ML-r2SCAN with HSE06's shift predicts that amorphous MgO–TeO2 (70 mol% MgO, 30 mol% TeO2) (remark: a learned potential made the glass; this method failed a lab check) has a predicted Tauc gap of 3.9 eV.
ML-r2SCAN+rVV10 gives a (310) slab of Pr2NiGa12 in P4/nbm, tetragonal a surface energy of 1.1 J/m².